Estimates from a network trained on simulations for real and hypothetical materials

ML-r2SCAN+rVV10 with HSE06 band edges run on film of NiSb(10-10) (P63/mmc) on InSb(100) (F-43m) (remark: this method failed a lab check) finished: Schottky barrier to the conduction band = 0.01 eV
ML-r2SCAN+rVV10 with HSE06 band edges run on film of V(110) (Im-3m) on MgSiN2(010) (Pna21) (remark: this method failed a lab check) finished: Schottky barrier to the conduction band = 2.36 eV
ML-r2SCAN+rVV10 with HSE06 band edges run on film of MoC(11-20) (P-6m2) on CaO(100) (Fm-3m) (remark: this method failed a lab check) finished: Schottky barrier to the conduction band = 1.92 eV
ML-r2SCAN+rVV10 with HSE06 band edges run on film of RuO2(100) (P42/mnm) on BaH2(111) (Fm-3m), coincidence cell 2 (remark: this method failed a lab check) finished: Schottky barrier to the conduction band = 1.81 eV
ML-r2SCAN+rVV10 with HSE06 band edges run on P6/mmm TaB2(10-11) on Ia-3 Sc2O3(110) (remark: this method failed a lab check) finished: Schottky barrier to the conduction band = 1.82 eV
ML-r2SCAN+rVV10 with HSE06 band edges run on Pbcn FeAl3Si2(001) on Imma MgB7(011) (remark: this method failed a lab check) finished: Schottky barrier to the conduction band = 1.03 eV
ML-r2SCAN+rVV10 with HSE06 band edges run on film of YbSi2(10-11) (P6/mmm) on GaP(110) (F-43m) (remark: this method failed a lab check) finished: Schottky barrier to the conduction band = 1.26 eV
ML-r2SCAN+rVV10 with HSE06 band edges run on P21/m ZrTe3(001) on Ibam SiS2(010) (remark: this method failed a lab check) finished: Schottky barrier to the conduction band = 1.99 eV
ML-r2SCAN+rVV10 with HSE06 band edges run on I-4 Zr3Te(110) on Ibam SiSe2(010) (remark: this method failed a lab check) finished: Schottky barrier to the conduction band = 1.20 eV
ML-r2SCAN+rVV10 with HSE06 band edges run on film of Cu(111) (Fm-3m) on ZrO2(111) (Fm-3m) (remark: this method failed a lab check) finished: Schottky barrier to the conduction band = 1.30 eV
ML-r2SCAN+rVV10 with HSE06 band edges run on film of TaN(100) (Fm-3m) on Ba3SiO5(001) (I4/mcm) (remark: this method failed a lab check) finished: Schottky barrier to the conduction band = 2.38 eV
ML-r2SCAN+rVV10 with HSE06 band edges run on film of CoSi2(111) (Fm-3m) on SiC2N4(111) (Pn-3m) (remark: this method failed a lab check) finished: Schottky barrier to the conduction band = 2.86 eV
ML-r2SCAN+rVV10 with HSE06 band edges run on C2/m NbAs2(001) on P63/mmc MoTe2(0001) (remark: this method failed a lab check) finished: Schottky barrier to the conduction band = 0.31 eV
ML-r2SCAN+rVV10 with HSE06 band edges run on film of MoTe2(001) (P21/m) on ZnSb2O6(100) (P42/mnm) (remark: this method failed a lab check) finished: Schottky barrier to the conduction band = -0.26 eV
ML-r2SCAN+rVV10 with HSE06 band edges run on film of Rh(111) (Fm-3m) on ZrSe2(0001) (P-3m1) (remark: this method failed a lab check) finished: Schottky barrier to the conduction band = 0.17 eV
ML-r2SCAN+rVV10 with HSE06 band edges run on film of YCu5(10-10) (P6/mmm) on Ba3ZrS5(001) (I4/mcm) (remark: this method failed a lab check) finished: Schottky barrier to the conduction band = 0.31 eV